Zr₂GeSb (R-3m) by ML-r2SCAN → ħω_p 4.18 eV
SrLaAg₆Pd₄ (P-3m1) by ML-r2SCAN → ħω_p 4.02 eV
Mg₆Zr₅Ga₆Co₇ (I4/mmm) by ML-r2SCAN → ħω_p 2.04 eV
LuNi2Au2 (I4/mmm) by ML-r2SCAN → ħω_p 4.37 eV
Zr₂Pd₆Cu (P4₂/mnm) by ML-r2SCAN → ħω_p 3.74 eV
Zn₅Co (P4/mmm) by ML-r2SCAN → ħω_p 6.53 eV
Pd7AuGe2 (I4/mmm) by ML-r2SCAN → ħω_p 4.81 eV
CaPt₃Ga (P-6m2) by ML-r2SCAN → ħω_p 4.07 eV
Hf₂CuAl₃ (P6₃/mmc) by ML-r2SCAN → ħω_p 3.41 eV
Sc₄Ir₃Pd (P4/mmm) by ML-r2SCAN → ħω_p 4.53 eV
Zr₅B₂Ti₆ (C2/m) by ML-r2SCAN → r2SCAN plasma frequency 1.89 eV
YAgPd₄Ga₂ (P-6m2) by ML-r2SCAN → ħω_p 5.52 eV
Sr₂ScSn₆ (P-3m1) by ML-r2SCAN → ħω_p 4.10 eV
Al₄CrFe₆IrPt₆ (Cmmm) by ML-r2SCAN → ħω_p 3.84 eV
Ru₂GaN (R-3m) by ML-r2SCAN → ħω_p 5.15 eV
Fe4CuPd3 (C2/m) by ML-r2SCAN → ħω_p 6.03 eV